Read every value below as a machine-learned estimate of what the stated method would give, not as a calculation or measurement. Some random noise has been added.

The value we adopt for the estimated HSE06 defect-pair binding energy of H on the O sublattice paired with La on the Mg sublattice at nearest-neighbour distance in rock-salt MgO (remark: all defects neutral) is 3.1 eV.
If you need the interstitial trapping energy for the defect in silicon made by adding an interstitial Nb atom to a vacant site bordered by two Bi in substitutional positions (remark: all defects neutral), estimated HSE06 gives about 2.3 eV.
Result for substitutional S at the SiGe(001) face beneath a layer of ReSi (remark: an idealized interface), estimated r2SCAN level, segregation energy: -2.5 eV.
What does estimated HSE06 give for the neutral-state binding energy of interstitial Au immediately neighbouring Se on the Si sublattice in Si? 1.10 eV.
System: a defect pair in HfO2 (P21/c) with a single H interstitial next to Bi at a site normally held by Hf (remark: all defects neutral); functional: estimated HSE06; pair binding energy: about 2.0 eV.
For the dopant segregation energy (best interface site relative to the semiconductor interior, negative if the interface is preferred) for the Cr interstitial at the junction of Au and Si(111) (remark: an idealized interface), the estimated r2SCAN value is -1.2 eV.
The estimated HSE06 value of the pair binding strength (energy by which the neutral pair lies below its separate neutral constituents) for SiGe, ordered as zinc blende (the real alloy is random) containing Ga at a site normally held by Ge and Br at a site normally held by Si as nearest neighbours is about 1.6 eV.
The binding energy (neutral pair relative to its separate neutral parts, positive if bound) that estimated HSE06 assigns to Li occupying one Si site as a nearest neighbour of the Pd_Si substitutional defect in orthorhombic Si2N2O is about 1.6 eV.
This section concerns the Ag(111)/baddeleyite-type ZrO2(111) interface with N at 0.57 monolayer coverage (remark: this method failed a lab check: a work of adhesion's change between two substrates), whose separation energy per unit area (after relaxation, impurity kept on the side that minimizes the energy) in estimated r2SCAN+rVV10 is about 0.31 J/m2.
For the 1NN complex of interstitial Sc with S occupying one O site in Al2O3 (C2/m), the defect binding energy (pair and separate parts all uncharged, positive means bound) at the estimated HSE06 level of theory is -1.01 eV.
With estimated r2SCAN, the segregation energy (best interface site versus semiconductor bulk, negative values favour pile-up) for one Nb atom in an interstitial position at the buried interface of In (body-centred tetragonal)-covered Si(111) (remark: an idealized interface) is -1.0 eV.
The estimated HSE06 number for the binding energy (energy released when two neutral defects form a neutral pair) of a complex of interstitial S and H at a site normally held by Ge at nearest-neighbour separation in SiGe, ordered as zinc blende (the real alloy is random) is 3.34 eV.
System: Sr substituting for In as a nearest neighbour of S at a site normally held by O in In2O3; functional: estimated HSE06; neutral-pair binding energy (positive when the pair is more stable than its separate neutral parts): 0.22 eV.
Our estimated r2SCAN estimate of the solute segregation energy (energy with the dopant at its preferred interface site less that with it in the semiconductor) for an extra Ag atom between lattice sites at an interface site in the Rh/Ge(110) stack (remark: an idealized interface) is -2.12 eV.
We report the estimated HSE06 neutral binding energy (referenced to the two isolated neutral defects, positive if pairing is favoured) for the 1NN complex of a single F interstitial with a single S atom replacing Si in SiGe, ordered as zinc blende (the real alloy is random) as 1.5 eV.
With estimated r2SCAN+rVV10, the relaxed work of separation (impurity left on the energetically preferred surface) for the Pd(111)-on-ZrO2(101) (tetragonal zirconia structure) interface carrying B at 0.57 monolayer coverage (remark: this method failed a lab check: a work of adhesion's change between two substrates) is about 0.97 J/m2.
With exchange and correlation described by estimated HSE06, the defect-defect binding energy for Ni at a site normally held by B with a single Sc atom replacing B as its nearest neighbour in BAs (F-43m) (remark: all defects neutral) is 1.0 eV.
